Estimates, from a fitted model

The ML-estimated melting point of KNiI3, for what it's worth, is 631 K.
Typical ML-estimated melting temperature of Cu2Pd: 1200 kelvin